ML-r2SCAN+rVV10 gives KAg₃TiTeSe₃(001) (space group Pnma) a γ_surf of 0.31 J/m2.
ML-r2SCAN gives Nb₄MoGe₂Si(100) (space group I4/mcm) a γ_surf of 2.23 J/m2.
ML-r2SCAN predicts that SiAl₄O₈(001) (space group C2/m) has a γ_surf of 1.30 J/m2.
ML-r2SCAN predicts that ThZr₃Be₄Al₈N₁₆(001) (space group P2₁/c) has a γ_surf of 1.71 J/m2.